Machine-learning estimates, not calculations

compound  theory  remark  work of separation [J/m²]
Ag (111)/TlSe (211)  estimated r2SCAN+rVV10  this method failed a lab check: work of separation  1.2
P63mc Ru7B3(0001) on P-3m1 HfS2(0001)  estimated r2SCAN+rVV10  this method failed a lab check: work of separation  1.8
La(111) on C-ended Ti3AlC(001) (antiperovskite structure)  estimated r2SCAN+rVV10  this method has passed no lab check, and failed one on pairs that react  2.3
Fm-3m Ir(110) on Cmcm ZrTe5(010)  estimated r2SCAN+rVV10  -  2.1
HgCdTe$_2$ (100) [zincblende (110)]/AgCuS (010)  estimated r2SCAN+rVV10  -  0.5
CaSnO$_3$ (001) (orthorhombic perovskite type) with a Pt (001) overlayer  estimated r2SCAN+rVV10  this method failed a lab check: a work of adhesion's change between two substrates  2
Sr(001) on YVO4(110) (zircon structure)  estimated r2SCAN+rVV10  this method failed a lab check: a work of adhesion's change between two substrates  1.1
Nb$_3$Te$_4$ (10$\bar{1}$0)/ZrC (100)  estimated r2SCAN+rVV10  -  1.5
LiPd (10$\bar{1}$0)/Hf$_3$Si$_2$ (100)  estimated r2SCAN+rVV10  -  3.8
F-43m ScAuSn(110) on C2/c BiO2(11-1)  estimated r2SCAN+rVV10  -  3.2
CuS$_2$ (100)/Ni$_3$S$_2$ (10$\bar{1}$1)  estimated r2SCAN+rVV10  -  1.3
ZrAl$_3$ (001)/Nb$_3$Te$_4$ (10$\bar{1}$0)  estimated r2SCAN+rVV10  -  1.5